Estimated by a model fitted to DFT

According to ML-predicted r²SCAN+rVV10, Pm-3m HfIr3(110) on P4/mbm Ta3B2(100) has a work of separation of 6.51 J/m².